| Formula | Theory | Remark | Effective work function (EWF) [eV] |
|---|---|---|---|
| InZn on amorphous ZrO2 | ML-r2SCAN meta-GGA | a learned potential made the glass; this method failed a lab check | 3.9 |
| AlSi on top of a-SiO₂ | ML-r2SCAN meta-GGA | a learned potential made the glass; this method failed a lab check | 3.9 |
| Sc₃Al on top of a-ZrO₂ | ML-r2SCAN meta-GGA | a learned potential made the glass; this method failed a lab check | 3.6 |
| crystalline MoAuN₂ on top of a-ZrO₂ | ML-r2SCAN meta-GGA | a learned potential made the glass; this method failed a lab check | 4.3 |
| Zn₃Lu on top of a-HfSiO₄, with 4.5 interfacial O atoms per nm² | ML-r2SCAN meta-GGA | a learned potential made the glass; this method failed a lab check | 4.1 |
| largely disordered AlPt on amorphous Al2O3 with 2 O/nm² between them | ML-r2SCAN meta-GGA | a learned potential made the glass; this method failed a lab check | 4.4 |
| crystalline HfTi on top of a-ZrO₂, with 2 interfacial O atoms per nm² | ML-r2SCAN meta-GGA | a learned potential made the glass; this method failed a lab check | 3.5 |
| crystalline HfTiN₂ on top of a-ZrO₂ | ML-r2SCAN meta-GGA | a learned potential made the glass; this method failed a lab check | 3.5 |
| Ca₃Tl on top of a-ZrO₂ | ML-r2SCAN meta-GGA | a learned potential made the glass; this method failed a lab check | 3.5 |
| W₃Co on top of a-SiO₂ | ML-r2SCAN meta-GGA | a learned potential made the glass; this method failed a lab check | 4.2 |
| Pd₃Mn on top of a-ZrO₂ | ML-r2SCAN meta-GGA | a learned potential made the glass; this method failed a lab check | 4.7 |
| Zr3Cd on amorphous HfO2 | ML-r2SCAN meta-GGA | a learned potential made the glass; this method failed a lab check | 3.5 |